## Mg4TeSCl4 (No. 12)
ML-r²SCAN results
estimated E_g: 3.07 eV

## amorphous Ge14S3Te70Se13
ML-HSE results
remark: a learned potential made the glass
estimated electronic band gap ignoring tail states: 1.37 eV

## Ag (111) grown on ScAlN2 (100) [wurtzite (11-20)]
ML-r2SCAN+rVV10 results
remark: this method failed a lab check
separation work: 1.31 J m⁻²

## diamond (001)–AuCu interface
ML-r²SCAN results
interface energy per unit area: 4.56 J m⁻²

## oxygen in platinum at 750 K
ML-r²SCAN results
segregation free energy at grain boundaries (ΔF_seg): -0.48 eV

## amorphous Al64Co28Zr8 oxide
ML-r2SCAN+rVV10 results
remark: a learned potential made the glass
mass density (ρ): 3.98 g/cm3

## AlP0.3125Sb0.6875/InAs0.125P0.875 on AlP0.25Sb0.75(001)
ML-HSE06 + spin-orbit coupling results
remark: this method failed a lab check
E_c(InAs0.125P0.875) - E_c(AlP0.3125Sb0.6875): -0.60 eV

## potassium aluminium molybdate (KAlMo2O8) (No. 164)
ML-r2SCAN+rVV10 results
E_form: -2.46 eV atom⁻¹